Zn₂AuAsO₆ (#10) | ML-r2SCAN+rVV10 | atomization energy per atom: 3.95 eV/atom
Rh₅Ge₂Si (#55) | ML-r2SCAN meta-GGA | atomization energy per atom: 5.55 eV/atom
YSc (#63) | ML-r2SCAN+rVV10 | atomization energy per atom: 4.24 eV/atom
Y₂IrH (#129) | ML-r2SCAN meta-GGA | atomization energy per atom: 5.22 eV/atom
Sr6Ir3Se8S4 (R3m) | ML-r2SCAN meta-GGA | atomization energy per atom: 4.49 eV/atom
BaSiBi (#1) | ML-r2SCAN meta-GGA | atomization energy per atom: 3.58 eV/atom
Hf₂Ni₂P₂O₉ (#129) | ML-r2SCAN meta-GGA | atomization energy per atom: 6.05 eV/atom
Cs₂AgZn(SCN)₅ (#31) | ML-r2SCAN+rVV10 | atomization energy per atom: 4.63 eV/atom